{"compound": "Sn(101)/monolayer Bi2Se3 junction", "method": "ML-r²SCAN+rVV10 with HSE06 band edges", "remark": "this method failed a lab check", "n-SBH [eV]": -0.78}
{"compound": "Ba2 Co2 La1 O8 Ta1", "space_group": "P2/m, no. 10", "method": "ML-hybrid DFT (HSE06)", "predicted E_g [eV]": 2.56}
{"compound": "CuZn(110) on N-ended Ta2N(11−21) (ε-Fe2N structure)", "method": "ML-r²SCAN+rVV10", "remark": "this method failed a lab check", "interfacial work of separation [J m⁻²]": 2.01}
{"compound": "YMgGa2", "space_group": "P4/mmm", "method": "ML-DFT (r2SCAN)", "predicted E_g [eV]": 0.00}